Nb3Mg2Ag in P4/mmm
functional: ML-r²SCAN
11 component of the elastic stiffness tensor in Voigt notation: 158 GPa

BaCrSi3Ag2 in R3m
functional: ML-r²SCAN
11 component of the elastic stiffness tensor in Voigt notation: 123 GPa

PdW2Se2S4 in C2/m
functional: ML-r2SCAN+rVV10
11 component of the elastic stiffness tensor in Voigt notation: 80 GPa

TlAg2Se2 in I4/mmm
functional: ML-r²SCAN
11 component of the elastic stiffness tensor in Voigt notation: 59 GPa

La2PtRhN2 in Pmmm
functional: ML-r²SCAN
11 component of the elastic stiffness tensor in Voigt notation: 261 GPa

BeCd3S4 in P1
functional: ML-r2SCAN+rVV10 and r2SCAN
11 component of the elastic stiffness tensor in Voigt notation: 101 GPa

Sb6CoRh in P4/mmm
functional: ML-r²SCAN
11 component of the elastic stiffness tensor in Voigt notation: 194 GPa

Na2AlSe3 in Cc
functional: ML-r²SCAN
11 component of the elastic stiffness tensor in Voigt notation: 45 GPa

HoPdIn in P-62m
functional: ML-r²SCAN
11 component of the elastic stiffness tensor in Voigt notation: 138 GPa

Ga3S4 in Immm
functional: ML-r2SCAN+rVV10
11 component of the elastic stiffness tensor in Voigt notation: 119 GPa

ZrZn3Ga2Ni2Pd15 in C2
functional: ML-r²SCAN
11 component of the elastic stiffness tensor in Voigt notation: 236 GPa

Gd2Ni12P7 in P-6
functional: ML-r²SCAN
11 component of the elastic stiffness tensor in Voigt notation: 287 GPa

BaAu4Ge2 in C2/m
functional: ML-r²SCAN
11 component of the elastic stiffness tensor in Voigt notation: 99 GPa

La2RhTe in R-3m
functional: ML-r2SCAN+rVV10
11 component of the elastic stiffness tensor in Voigt notation: 97 GPa

Li4Al5Pt49 in Fm-3c
functional: ML-r²SCAN
11 component of the elastic stiffness tensor in Voigt notation: 322 GPa

ScSi2 in Cmmm
functional: ML-r²SCAN
11 component of the elastic stiffness tensor in Voigt notation: 184 GPa

Ba2Cu3RhAu4 in P-4m2
functional: ML-r²SCAN
11 component of the elastic stiffness tensor in Voigt notation: 113 GPa

Hf2Ru4ZnAl in P-3m1
functional: ML-r²SCAN
11 component of the elastic stiffness tensor in Voigt notation: 304 GPa

Mn2Ir3Zn3 in Pmmm
functional: ML-r²SCAN
11 component of the elastic stiffness tensor in Voigt notation: 267 GPa

Tl2CuSbTe4 in P1
functional: ML-r2SCAN+rVV10
11 component of the elastic stiffness tensor in Voigt notation: 38 GPa

Y15Te2Ir3 in I4/mmm
functional: ML-r²SCAN
11 component of the elastic stiffness tensor in Voigt notation: 92 GPa

Ca9Ge3N2 in P-3m1
functional: ML-r²SCAN
11 component of the elastic stiffness tensor in Voigt notation: 91 GPa

InRhAs in P4/nmm
functional: ML-r²SCAN
11 component of the elastic stiffness tensor in Voigt notation: 148 GPa

LuTlPd6O8 in P1
functional: ML-r²SCAN
11 component of the elastic stiffness tensor in Voigt notation: 212 GPa